Estimates, from a fitted model

ML-estimated energy gap of MgSe$_{0.9}$Te$_{0.1}$ is 3.80 eV at RT.
IIRC the ML-estimated E_g of Co$_{0.04}$Ni$_{0.96}$Ga$_{2}$Se$_{4}$ is around 1.34 eV.
The reference value for the ML-estimated band-gap energy of MgZr$_{2}$P$_{2}$O$_{10}$ is 5.80 eV.
Under ambient conditions, KRhO2 has an ML-estimated energy gap of 2.11 eV.
Near room temperature, the ML-estimated band-gap energy of Hg$_{0.01}$La$_{0.99}$P$_{0.99}$S$_{0.01}$ is 0.21 eV.
Recall: the ML-estimated band gap of Cu$_{2.05}$Mn$_{0.98}$Sn$_{0.9702}$Ge$_{0.0198}$Se$_{4}$ is 1.7 electron-volts.
Property summary for Se$_{0.3}$S$_{0.7}$F$_{6}$: ML-estimated band gap, 7.34 electronvolts.
Hint: Tl$_{3.96}$Rb$_{0.04}$CdI$_{6}$ has an ML-estimated band gap of 2.6 eV.
The ML-estimated band gap E_g of RbAg$_{5}$Te$_{3}$ is 1.0 eV.
The material of interest, CdNa$_{2}$O$_{4}$Si, has an ML-estimated fundamental band gap of 5.8 electronvolts.
Working with Ca$_{6}$Pr$_{2}$Te$_{9}$O$_{27}$? Remember its ML-estimated band gap is 3.70 electron-volts.
LaHgGeTe4 [Ama2]? ML-estimated band gap is 0.41 eV.
// CsPbBr$_{0.4}$Cl$_{2.6}$: ML-estimated band gap is 2.6 eV
The room-temperature ML-estimated bandgap of Pr3AlS3O3 comes to 1.53 eV.
For comparison, Si$_{0.22}$Ge$_{0.78}$Ru has an ML-estimated bandgap of 0.28 eV.
TiMn$_{0.5}$Sn$_{0.5}$O$_{3}$ — ML-estimated energy gap: 1.89 electron-volts